Surrogate-model predictions

formula & symmetry & system & functional & result \\
\hline
hexagonal La2O3 & P-3m1 & Br on O's site next to N on O's site & ML-estimated HSE06 & E$_b$ (Br$_{\mathrm{O}}^{1+}$ + N$_{\mathrm{O}}^{0}$ ⇌ (Br$_{\mathrm{O}}$-N$_{\mathrm{O}}$)$^{1+}$, positive = bound) 0.23 eV \\
zinc-blende GaAs & - & Li–Re defect pair (Li$_{\mathrm{Ga}}$–Re$_{\mathrm{Ga}}$) & ML-predicted HSE06 & E$_b$ (Li$_{\mathrm{Ga}}^{2-}$ + Re$_{\mathrm{Ga}}^{1+}$ ⇌ (Li$_{\mathrm{Ga}}$-Re$_{\mathrm{Ga}}$)$^{1-}$, positive = bound) 0.68 eV \\
baddeleyite-type HfO$_2$ & - & Lu–N defect pair (Lu$_{\mathrm{Hf}}$–N$_{\mathrm{O}}$) & ML-HSE06 & E$_b$ (Lu$_{\mathrm{Hf}}^{1-}$ + N$_{\mathrm{O}}^{2+}$ ⇌ (Lu$_{\mathrm{Hf}}$-N$_{\mathrm{O}}$)$^{1+}$, positive = bound) 0.68 eV \\
ceria (CeO$_2$) & #225 & Li–vacancy defect pair (Li$_{\mathrm{Ce}}$–V$_{\mathrm{O}}$) & surrogate HSE06 & E$_b$ (Li$_{\mathrm{Ce}}^{2-}$ + V$_{\mathrm{O}}^{2+}$ ⇌ (Li$_{\mathrm{Ce}}$-V$_{\mathrm{O}}$)$^{0}$, positive = bound) 1.46 eV \\
monoclinic ZrO$_2$ & - & Cl–Zr defect pair (Cl$_{\mathrm{O}}$–Zr$_{\mathrm{O}}$) & ML-HSE06 & E$_b$ (Cl$_{\mathrm{O}}^{0}$ + Zr$_{\mathrm{O}}^{2-}$ ⇌ (Cl$_{\mathrm{O}}$-Zr$_{\mathrm{O}}$)$^{2-}$, positive = bound) 0.88 eV \\
HfSiO4 & I41/amd & La on Si's site next to a vacancy of Hf & estimated HSE06 & E$_b$ (La$_{\mathrm{Si}}^{0}$ + V$_{\mathrm{Hf}}^{0}$ ⇌ (La$_{\mathrm{Si}}$-V$_{\mathrm{Hf}}$)$^{0}$, positive = bound) 3.14 eV \\
cubic In$_2$O$_3$ & - & Cu–Fe defect pair (Cu$_{\mathrm{In}}$–Fe$_{\mathrm{i}}$) & ML-predicted HSE06 & E$_b$ (neutral pair from neutral constituents, positive = bound) 4.02 eV \\
β-Ga2O3 & C2/m & Cl on O's site next to Na on Ga's site & ML-HSE06 & E$_b$ (neutral pair from neutral constituents, positive = bound) 4.06 eV \\
cubic AlAs & - & In–O defect pair (In$_{\mathrm{Al}}$–O$_{\mathrm{As}}$) & ML-HSE06 & E$_b$ (In$_{\mathrm{Al}}^{0}$ + O$_{\mathrm{As}}^{0}$ ⇌ (In$_{\mathrm{Al}}$-O$_{\mathrm{As}}$)$^{0}$, positive = bound) 0.54 eV \\
wurtzite ZnO & #186 & Sc–Sr defect pair (Sc$_{\mathrm{Zn}}$–Sr$_{\mathrm{Zn}}$) & surrogate HSE06 & E$_b$ (neutral pair from neutral constituents, positive = bound) 0.06 eV \\
cubic Sc$_2$O$_3$ & - & Ni–Ni defect pair (Ni$_{\mathrm{i}}$–Ni$_{\mathrm{i}}$) & ML-predicted HSE06 & E$_b$ (neutral pair from neutral constituents, positive = bound) 0.52 eV \\
3C-SiC & - & Ge–P defect pair (Ge$_{\mathrm{C}}$–P$_{\mathrm{Si}}$) & ML-estimated HSE06 & E$_b$ (Ge$_{\mathrm{C}}^{0}$ + P$_{\mathrm{Si}}^{1+}$ ⇌ (Ge$_{\mathrm{C}}$-P$_{\mathrm{Si}}$)$^{1+}$, positive = bound) 0.44 eV \\
theta-Al$_2$O$_3$ & - & C–Al defect pair (C$_{\mathrm{O}}$–Al$_{\mathrm{i}}$) & ML-predicted HSE06 & E$_b$ (C$_{\mathrm{O}}^{4+}$ + Al$_{\mathrm{i}}^{3+}$ ⇌ (C$_{\mathrm{O}}$-Al$_{\mathrm{i}}$)$^{7+}$, positive = bound) -3.45 eV \\
2H-MoS$_2$ & #194 & As–Ti defect pair (As$_{\mathrm{S}}$–Ti$_{\mathrm{Mo}}$) & surrogate HSE06 & E$_b$ (As$_{\mathrm{S}}^{1-}$ + Ti$_{\mathrm{Mo}}^{1-}$ ⇌ (As$_{\mathrm{S}}$-Ti$_{\mathrm{Mo}}$)$^{2-}$, positive = bound) -0.27 eV \\
cubic GaSb & - & Ba–Y defect pair (Ba$_{\mathrm{Ga}}$–Y$_{\mathrm{Ga}}$) & ML-HSE06 & E$_b$ (Ba$_{\mathrm{Ga}}^{1-}$ + Y$_{\mathrm{Ga}}^{0}$ + h⁺ ⇌ (Ba$_{\mathrm{Ga}}$-Y$_{\mathrm{Ga}}$)$^{0}$, positive = bound) 0.02 eV \\
Si-I & - & Pt–Cl defect pair (Pt$_{\mathrm{Si}}$–Cl$_{\mathrm{i}}$) & ML-HSE06 & E$_b$ (Pt$_{\mathrm{Si}}^{1-}$ + Cl$_{\mathrm{i}}^{0}$ ⇌ (Pt$_{\mathrm{Si}}$-Cl$_{\mathrm{i}}$)$^{1-}$, positive = bound) 1.37 eV \\